Estimates for ideal, clean interfaces

Pca2_1 HfO2(100) with a R3m Sb2TeSe2(0001) overlayer
functional: ML-r²SCAN+rVV10
work of separation: 0.33 J m-2

Fm-3m Al(100) with a Pm-3m PrMg(100) overlayer
functional: ML-r²SCAN+rVV10
work of separation: 2.33 J m-2